Q: What does ML-r²SCAN+rVV10 give for TiO2-HfO2-WO3 glass (molar ratio 45:31:24) (remark: a learned potential made the glass)?
A: The formation energy E_f is -3.09 eV atom⁻¹.